Formula & Functional & Remark & Static dielectric constant \\
\hline
amorphous Ag$_{38}$Si$_{33}$As$_{17}$S$_{12}$ & ML-r2SCAN & a learned potential made the glass & 20 \\
amorphous Al67Sc18Ba15 oxide & ML-r2SCAN & a learned potential made the glass & 11 \\
amorphous SnO$_{2}$-P$_{2}$O$_{5}$-In$_{2}$O$_{3}$-Ga$_{2}$O$_{3}$ (21 mol% P$_{2}$O$_{5}$, 16.7 mol% In$_{2}$O$_{3}$ and 7.2 mol% Ga$_{2}$O$_{3}$, balance SnO$_{2}$) & ML-r2SCAN & a learned potential made the glass & 11 \\
amorphous Si$_{0.62}$Ca$_{0.38}$O$_{1.46}$N$_{0.11}$ & ML-r2SCAN & a learned potential made the glass & 8 \\
amorphous WO$_{3}$-SnO$_{2}$ (27 mol% SnO$_{2}$, balance WO$_{3}$) & ML-r2SCAN & a learned potential made the glass & 11 \\
amorphous BaO-TiO$_{2}$-ZrO$_{2}$ (28 mol% TiO$_{2}$ and 24 mol% ZrO$_{2}$, balance BaO) & ML-r2SCAN & a learned potential made the glass & 16 \\
amorphous In$_{2}$O$_{3}$-WO$_{3}$-Ga$_{2}$O$_{3}$-SnO$_{2}$ (32.8 mol% WO$_{3}$, 17.9 mol% SnO$_{2}$ and 12.7 mol% Ga$_{2}$O$_{3}$, balance In$_{2}$O$_{3}$) & ML-r2SCAN & a learned potential made the glass & 15 \\
amorphous WO$_{3}$-SiO$_{2}$ (33 mol% SiO$_{2}$, balance WO$_{3}$) & ML-r2SCAN & a learned potential made the glass & 8 \\
amorphous ZrO$_{2}$/P$_{2}$O$_{5}$-doped HfO$_{2}$ (13.6 mol% ZrO$_{2}$ and 4.7 mol% P$_{2}$O$_{5}$) & ML-r2SCAN & a learned potential made the glass & 18 \\
amorphous Ca45Al42Si13 oxide & ML-r2SCAN & a learned potential made the glass & 10 \\
amorphous B$_{77}$N$_{23}$ (density 2.661 g/cm³) & ML-r2SCAN & a learned potential made the glass & 13 \\
amorphous HfO$_{2}$-Al$_{2}$O$_{3}$-SiO$_{2}$ (24.2 mol% Al$_{2}$O$_{3}$ and 16.1 mol% SiO$_{2}$, balance HfO$_{2}$) & ML-r2SCAN & a learned potential made the glass & 13 \\
amorphous Ti$_{54}$N$_{30}$H$_{16}$ (density 2.346 g/cm³) & ML-r2SCAN & a learned potential made the glass & 16 \\
amorphous In$_{0.61}$Ga$_{0.23}$Sn$_{0.16}$O$_{1.58}$ & ML-r2SCAN & a learned potential made the glass & 15 \\
amorphous Hf$_{0.57}$Al$_{0.43}$O$_{1.07}$N$_{0.48}$ & ML-r2SCAN & a learned potential made the glass & 17 \\
amorphous GeO$_{2}$-SiO$_{2}$ (49 mol% SiO$_{2}$, balance GeO$_{2}$) & ML-r2SCAN & a learned potential made the glass & 4.6 \\
amorphous AlO$_{1.39}$N$_{0.07}$ & ML-r2SCAN & a learned potential made the glass & 9 \\
amorphous Bi$_{47}$Te$_{29}$Si$_{24}$ & ML-r2SCAN & a learned potential made the glass & 27 \\
amorphous Al$_{2}$O$_{3}$-MgO-CaO-B$_{2}$O$_{3}$ (35.5 mol% MgO, 22.7 mol% CaO and 6.4 mol% B$_{2}$O$_{3}$, balance Al$_{2}$O$_{3}$) & ML-r2SCAN & a learned potential made the glass & 9 \\
amorphous GeO$_{2}$-HfO$_{2}$-Al$_{2}$O$_{3}$ (38.6 mol% HfO$_{2}$ and 13.6 mol% Al$_{2}$O$_{3}$, balance GeO$_{2}$) & ML-r2SCAN & a learned potential made the glass & 11 \\
amorphous Hf90La10 oxynitride with 50% N & ML-r2SCAN & a learned potential made the glass & 25 \\
amorphous Al39Si33Hf28 oxide & ML-r2SCAN & a learned potential made the glass & 9 \\
amorphous Hf$_{0.7}$B$_{0.26}$Ta$_{0.04}$O$_{1.26}$N$_{0.42}$ & ML-r2SCAN & a learned potential made the glass & 18 \\
amorphous Al69Ca22Cu9 oxynitride with 50% N & ML-r2SCAN & a learned potential made the glass & 11 \\